Cr2Ru2O11 (P21/c); ML-r²SCAN+U (remark: without LO-TO splitting); highest-frequency Γ mode without LO–TO splitting 999 cm⁻¹
amorphous Sn57Te43 oxide; ML-r²SCAN (remark: a learned potential made the glass); total dielectric constant (electronic + ionic) 16
rutile-type ZnF2(100) with a Cr(110) overlayer; ML-r²SCAN+rVV10 with HSE06 band edges; ΦBn 1.4 eV
Rh3Al gate on a-Al2O3; ML-r²SCAN (remark: a learned potential made the glass); work per unit area to separate the interface without relaxation 1.7 J/m²
SrCuScSe2S (Cmcm, orthorhombic), rhodium incorporated on the scandium sublattice (Rh_Sc); ML-r²SCAN with HSE06 band edges (remark: further charges may be stable); charge-state transition level (0/-1) referenced to the VBM 0.8 eV
BeSnAsP (Cc, monoclinic), temperature: 300; ML-r²SCAN+rVV10; average lattice thermal conductivity κL at 300 K without isotope scattering (Boltzmann transport equation, r2SCAN) 31 W/(m K)
NiAl(110) (Pm-3m)/ZnSnP2(110) (I-42d) Schottky contact; ML-r²SCAN+rVV10 with HSE06 band edges (remark: this method failed a lab check); ΦBn 0.7 eV
La14SnAs (P-6m2); ML-r²SCAN; plasma energy 1.9 eV